Estimated by a model fitted to DFT

Task: estimate the surrogate HSE06 result for La at an Al site paired with Sc on the Al site in α-Al2O3 (remark: shallow levels aren't counted).
Answer: +2/+1 transition level relative to the CBM (downward) 7.77 eV

Task: estimate the surrogate HSE06 result for Y_C–V_C pair in charge state -1 in 4H-SiC.
Answer: energy barrier for diffusion (excluding formation) 4.56 eV

Q: What does estimated HSE06 give for a complex of La substituting for In and Li replacing an In atom in bixbyite In2O3?
A: The binding energy (positive if they attract) (La_In(0) + Li_In(-1) → La_In–Li_In(-1)) is 0.56 eV.

Task: estimate the ML-predicted HSE06 result for the first-neighbour pair formed by Ga on the Hf sublattice and the Li-on-Hf substitution in Hf0.5Zr0.5O2 in hafnia's polar orthorhombic form, with Hf and Zr in alternate (001) planes.
Answer: binding energy of the complex formed via Ga_Hf(-1) + Li_Hf(0) → Ga_Hf–Li_Hf(-1) 0.89 eV

Q: What does estimated HSE06 give for vacancy-assisted Cu on C sites (with V_C) [+1] in diamond?
A: The kinetic barrier to long-range diffusion is 6.93 eV.

Q: What does estimated HSE06 give for the nearest-neighbour pair of N at an interstitial site and the Cu_i defect in alpha-quartz SiO2 [P3221]?
A: The fixed-charge binding energy (q = +1) is 1.2 eV.

Q: What does estimated HSE06 give for the Na_Si-O_N complex in sinoite (Si2N2O)?
A: The energy gain upon Na_Si(0) + O_N(+1) → Na_Si–O_N(+1) is 2.03 eV.

Task: estimate the surrogate HSE06 result for a single Cu interstitial next to N at an interstitial site in bulk hexagonal BN.
Answer: neutral complex dissociation energy 4.93 eV

Q: What does surrogate HSE06 give for a vacant gallium site paired with a lithium interstitial in wurtzite GaN (remark: shallow levels aren't counted)?
A: The transition level above valence band (-1/-2) is 1.47 eV.

Task: estimate the ML-HSE06 result for an interstitial Cu atom immediately neighbouring a single As atom replacing O in rhombohedral LaAlO3 [R-3c] (remark: shallow levels aren't counted).
Answer: CBM-referenced depth of ε(+7/+5) 4.54 eV

Task: estimate the ML-estimated HSE06 result for a complex of Mg on the Sr site and a Cr_i interstitial in tetragonal SrTiO3.
Answer: energy lowering upon pairing, Mg_Sr(0) + Cr_i(+2) → Mg_Sr–Cr_i(+2) 0.44 eV

Q: What does surrogate HSE06 give for the Cu_i defect adjacent to one La atom in place of a host Y atom in C-type Y2O3?
A: The pair binding energy (La_Y(0) + Cu_i(-1) → La_Y–Cu_i(-1)) is 0.22 eV.

Task: estimate the ML-estimated HSE06 result for the W_Hf-Y_Hf pair in polar orthorhombic HfO2 (remark: shallow levels aren't counted).
Answer: ε(-1/-2) measured down from the conduction band edge 1.11 eV

Task: estimate the ML-estimated r2SCAN result for C on the O site paired with a O vacancy in charge state -2 in ZrO2 [P42/nmc] (tetragonal).
Answer: rate-limiting migration barrier 2.68 eV

Q: What does ML-predicted HSE06 give for the nearest-neighbour pair of Sr on the Ga sublattice and the N-on-O substitution in monoclinic Ga2O3?
A: The binding energy (attraction positive) for N_O(+2) + Sr_Ga(-1) → N_O–Sr_Ga(+1) is 1.19 eV.

Task: estimate the ML-predicted HSE06 result for Co(i) with charge 0 in CaF2 [Fm-3m] (fluorite-type).
Answer: hopping barrier for long-range diffusion 0.97 eV

Task: estimate the ML-HSE06 result for a bismuth atom occupying a silicon site next to a Fe_i interstitial in diamond cubic Si [Fd-3m].
Answer: binding energy for all-neutral constituents 0.09 eV

Task: estimate the estimated HSE06 result for Cd on Hf's site next to Cu on Si's site in hafnon, HfSiO4.
Answer: binding energy of the complex formed via Cd_Hf(-2) + Cu_Si(-2) → Cd_Hf–Cu_Si(-4) -0.98 eV

Task: estimate the ML-HSE06 result for a Ca_Ti substitution next to a lithium interstitial in anatase TiO2 [I41/amd].
Answer: binding energy evaluated at the host's own trapped hole's level -0.09 eV

Q: What does estimated HSE06 give for the La_Zn-La_Zn pair in wurtzite ZnO [P63mc]?
A: The binding energy (positive if they attract) (Fermi level at mid-gap) is -0.38 eV.

Task: estimate the ML-estimated HSE06 result for a complex of a single Mn interstitial and Ni at a site normally held by Al at nearest-neighbour separation in wurtzite AlN [P63mc].
Answer: binding energy when E_F lies at the conduction band's bottom 1.06 eV

Q: What does ML-estimated HSE06 give for the nearest-neighbour pair of an extra Ni atom between lattice sites and N at a site normally held by O in ZrSiO4 [I41/amd]?
A: The binding energy, neutral complex from neutral partners is 2.23 eV.

Task: estimate the estimated HSE06 result for Ti on W's site next to Ti on W's site in 2H-WSe2 (remark: shallow levels aren't counted).
Answer: E(-1/-2) − E_VBM 0.54 eV

Q: What does ML-predicted HSE06 give for Ga substituting for O in the first coordination shell of one Be atom in an interstitial position in rutile SnO2?
A: The fixed-charge binding energy for Ga_O(+5) + Be_i(+2) → Ga_O–Be_i(+7) is -2.37 eV.

Q: What does surrogate HSE06 give for the Ga_Zn-V_Ga pair in InGaZnO4 [P2/m] (an ordered alloy)?
A: The complex binding energy for total charge -2 is 1.24 eV.

Q: What does ML-predicted r2SCAN give for S in interstitial configuration in the 0 charge state in AlAs (zinc-blende)?
A: The kinetic barrier to long-range diffusion is 1.3 eV.

Task: estimate the surrogate HSE06 result for migration of interstitial Cu in Sc2O3 [Ia-3] (bixbyite, charge 0).
Answer: diffusion barrier 0.86 eV

Q: What does ML-predicted r2SCAN give for the +4 state of interstitial Nb in SnO (tetragonal)?
A: The diffusion barrier is 1.19 eV.

Q: What does ML-HSE06 give for the nearest-neighbour pair of one K atom in an interstitial position and one C atom in place of a host O atom in MgO [Fm-3m] (remark: shallow levels aren't counted)?
A: The thermodynamic charge transition level (+1/0) from the valence band is 2.97 eV.

Q: What does ML-predicted HSE06 give for the Mo_In-Sr_Ga complex in CuAu-I ordered InGaAs2 [P-4m2] (an ordered alloy)?
A: The pair binding energy at total charge 0 is 0.37 eV.